Estimates, from a fitted model

# ML-estimated refractive index; ML-estimated mean atomic volume [Å³]; ML-estimated rigidity modulus [GPa]; ML-estimated formation enthalpy [eV atom⁻¹]; ML-estimated Debye temperature [kelvin]
K2Mg2Mo3O12: 1.72 15.92 20.2 -2.34 318
Co3As4H20C4N2O12: 1.72 9.75 12.9 -0.70 317
K2SBr6: 2.26 30.6 7.8 -0.91 150
Ca0.08Sr0.92TiGeO5: 2.04 12.73 51 -2.88 452
BiCO5Ru: 2.43 12.37 37.1 -1.31 316
CsH4NaO5Se: 1.56 13.56 11.4 -1.31 259
Ni0.765Zn0.255O2: 2.95 10.16 46.1 -0.92 426
Br6H8O2Te (#225): 1.88 18.32 5.5 -0.64 160